Surrogate-model predictions

Formula  Symmetry  Case  Method  Remark  Result
corundum (Al2O3)  -  Be atom occupying an Al lattice site neighboring a C atom occupying an O lattice site  estimated HSE  shallow levels aren't counted  E_CBM - E(-2/-1) 3.42 eV
2H-WSe2  -  Re atom occupying a W lattice site neighboring a Te atom occupying a Se lattice site  ML-estimated HSE  shallow levels aren't counted  E(-1/0) - E_VBM 1.42 eV
tetragonal SrTiO3  -  S atom occupying an O lattice site neighboring a Si atom occupying a Ti lattice site  ML-HSE  shallow levels aren't counted  E(+4/+6) - E_VBM 1.12 eV
anatase TiO2  -  K atom occupying a Ti lattice site neighboring a Fe interstitial  ML-estimated HSE  -  Eb ((K(Ti)–Fe(i))⁺⁴ formed from K(Ti)⁺¹ + Fe(i)⁺³, positive = bound) -0.1 eV
zinc blende Si0.5Ge0.5  F-43m, no. 216  Ag atom occupying a Ge lattice site neighboring a P atom occupying a Ge lattice site, atomically ordered alloy  ML-estimated HSE  -  Eb ((Ag(Ge)–P(Ge))⁺¹ formed from Ag(Ge)⁰ + P(Ge)⁺¹, positive = bound) 0.29 eV
2H-AlN  -  Cl atom occupying a N lattice site neighboring a H interstitial  surrogate HSE  -  Eb ((Cl(N)–H(i))⁺³ formed from Cl(N)⁺² + H(i)⁺¹, positive = bound) -0.85 eV
diamond cubic Si  Fd-3m, no. 227  Cl on a lattice site neighboring Ni on a lattice site  surrogate HSE  shallow levels aren't counted  E(-1/0) - E_VBM 0.99 eV
m-HfO2  -  La atom occupying a Hf lattice site neighboring a N interstitial  ML-predicted HSE  shallow levels aren't counted  E(0/+1) - E_VBM 2.13 eV
alpha-quartz SiO2  P3_221, no. 154  As atom occupying a Si lattice site neighboring a B atom occupying a Si lattice site  ML-predicted HSE  -  Eb ((As(Si)–B(Si))⁺¹ formed from As(Si)⁺¹ + B(Si)⁰, positive = bound) 0.28 eV
alpha-GaN  -  Be interstitial neighboring a Be interstitial  ML-estimated HSE  -  Eb ((Be(i)–Be(i))⁺¹ formed from Be(i)⁺² + Be(i)⁺² + 3 e⁻, positive = bound) -0.05 eV
wurtzite BeO  P63mc  Fe on Be's site next to Ga on O's site  ML-predicted HSE  shallow levels aren't counted  E(+1/+2) - E_VBM 2.58 eV
rutile SnO2  P4_2/mnm, no. 136  interstitial Si diffusion, q = +2  ML-HSE  -  migration barrier 1.16 eV
hexagonal GeO2  -  Se atom occupying an O lattice site neighboring a vacant Ge site  estimated HSE  shallow levels aren't counted  E(+1/+2) - E_VBM 2.14 eV
wurtzite ZnO  P63mc  Cl on O's site next to interstitial F  estimated HSE  -  Eb (n-type limit, EF = Ec, positive = bound) 0.76 eV
rock salt MgO  -  F atom occupying an O lattice site neighboring a S atom occupying an O lattice site  ML-estimated HSE  shallow levels aren't counted  E(+1/+3) - E_VBM 0.24 eV
4H-SiC  P63mc  S on C's site next to Zn on C's site  ML-HSE  -  Eb (n-type limit, EF = Ec, positive = bound) 0.84 eV
fluorite CaF2  -  Li atom occupying a Ca lattice site neighboring a Se atom occupying a F lattice site  ML-HSE  shallow levels aren't counted  E(+2/+4) - E_VBM 0.67 eV
ZB GaAs  -  Hf atom occupying a Ga lattice site neighboring a vacant As site  estimated HSE  -  Eb ((Hf(Ga)–Va(As))⁻¹ formed from Hf(Ga)⁺¹ + Va(As)⁻¹ + e⁻, positive = bound) 1.11 eV
TiN  Fm-3m  Al migration by the vacancy mechanism, rock-salt, on N's site, paired with a vacancy of N  estimated r²SCAN  -  migration barrier 4.01 eV
ZrO2  P21/c  Zn migration by the interstitial mechanism, monoclinic, charge 0  surrogate r²SCAN  -  migration barrier 2.14 eV
ordered Hf0.5Zr0.5O2  Pc, no. 7  Ag atom occupying a Zr lattice site neighboring a C atom occupying a Hf lattice site, atomically ordered alloy  ML-HSE  -  Eb ((Ag(Zr)–C(Hf))⁰ formed from Ag(Zr)⁻¹ + C(Hf)⁺¹, positive = bound) 1.36 eV
bixbyite In2O3  Ia-3, no. 206  I atom occupying an O lattice site neighboring a Mo atom occupying an In lattice site  ML-estimated HSE  shallow levels aren't counted  E(+1/+2) - E_VBM 2.57 eV
zinc blende GaP  -  S atom occupying a P lattice site neighboring an Y atom occupying a Ga lattice site  estimated HSE  -  Eb (n-type limit, EF = Ec, positive = bound) 0.24 eV
HfSiO4  I4_1/amd, no. 141  Mo atom occupying a Si lattice site neighboring an Y atom occupying a Si lattice site  ML-predicted HSE  -  Eb ((Mo(Si)–Y(Si))⁻³ formed from Mo(Si)⁻² + Y(Si)⁻¹, positive = bound) -0.36 eV